Q: What does ML-RPBE give for a Bi₂Nb₅Cr₅(101) slab (C2/m, no. 12)?
A: The Ead of N using RPBE is -2.1 eV.

Task: estimate the ML model of the study of adsorption in HSE06 (starting from r²SCAN's structures) result for a ZrRuB(112) slab (Pmma, no. 51).
Answer: Cl adsorption energy (HSE06) -2.6 eV

Q: What does ML-r2SCAN give for a CaBi₂(310) slab (C2/m, no. 12)?
A: The Cl adsorption energy (r2SCAN) is -1.8 eV.

Q: What does ML-RPBE give for a Ba₂ZnIn(111) slab (Fm-3m, no. 225)?
A: The Ead of H using RPBE is -0.2 eV.

Task: estimate the ML model of the study of adsorption in HSE06+D4 (starting from r²SCAN's structures) result for an InZr₄Se₈(0001) slab (R-3m, no. 166).
Answer: adsorption energy ΔE_H calculated with HSE06+D4 0.9 eV

Q: What does ML-RPBE give for an OsRh₂Ru₃(401) slab (C2/m, no. 12)?
A: The Ead of N using RPBE is -0.7 eV.

Task: estimate the ML-RPBE result for a CuPd₈Pt₇Rh(0001) slab (P-3m1, no. 164).
Answer: RPBE adsorption energy of CO -1.4 eV

Q: What does ML-RPBE give for a CrFe₂Ni₆(010) slab (Fmmm, no. 69)?
A: The Ead of H using RPBE is -0.5 eV.